Estimated by a model fitted to DFT

We ran estimated HSE06 on the 1NN complex of substitutional Cd on the Si site with C substituting for Si in 4H-SiC (remark: shallow levels aren't counted) and found that its transition level above valence band (0/-1) is 0.69 eV.